{"formula": "BGa7As8", "sg": "F-43m", "case": "native gallium interstitial, at the chemical potential limit most favorable to the defect", "xc": "ML-r²SCAN with HSE06 band edges", "remark": "further charges may be stable", "formation energy ΔEf with the Fermi level at the center of the bandgap [eV]": 2.98}
{"formula": "copper indium tungsten oxide (CuInW2O8)", "sg": "C2/c", "case": "native oxygen interstitial, at the chemical potential limit most favorable to the defect", "xc": "ML-r²SCAN with HSE06 band edges", "remark": "further charges may be stable", "formation energy ΔEf with the Fermi level at the center of the bandgap [eV]": 2.09}
{"formula": "ordered Sn0.125Ge0.875O", "sg": "R3m", "case": "oxygen-on-germanium antisite, at the chemical potential limit most favorable to the defect", "xc": "ML-r²SCAN+rVV10 with HSE06 band edges", "remark": "further charges may be stable", "formation energy ΔEf with the Fermi level at the center of the bandgap [eV]": 2.58}
{"formula": "indium gallium oxide (InGaO3)", "sg": "R-3", "case": "hydrogen interstitial defect", "xc": "an ML model of the study of a defect (r²SCAN, against HSE06's band edges)", "remark": "further charges may be stable", "ΔEf of the defect at midgap under optimal growth conditions for its formation [eV]": -0.26}
{"formula": "lanthanum tungsten oxide (La2W2O7)", "sg": "P-1", "case": "native tungsten interstitial, at the chemical potential limit most favorable to the defect", "xc": "ML-r²SCAN with HSE06 band edges", "remark": "further charges may be stable", "formation energy ΔEf with the Fermi level at the center of the bandgap [eV]": 3.64}
{"formula": "cesium magnesium cadmium fluoride (Cs3Mg2CdF9)", "sg": "P-3m1", "case": "missing cesium atom, at the chemical potential limit most favorable to the defect", "xc": "ML-r²SCAN with HSE06 band edges", "remark": "further charges may be stable", "formation energy ΔEf with the Fermi level at the center of the bandgap [eV]": -0.55}
{"formula": "copper mercury gallium sulfide (CuHg2GaS4)", "sg": "I-4", "case": "lithium interstitial defect, at the chemical potential limit most favorable to the defect", "xc": "ML-r²SCAN with HSE06 band edges", "remark": "further charges may be stable", "formation energy ΔEf with the Fermi level at the center of the bandgap [eV]": 0.47}
{"formula": "zirconium tin oxide (Zr2SnO6)", "sg": "Pc", "case": "tin-on-zirconium antisite, at the chemical potential limit most favorable to the defect", "xc": "ML-r²SCAN with HSE06 band edges", "remark": "further charges may be stable", "formation energy ΔEf with the Fermi level at the center of the bandgap [eV]": 0.26}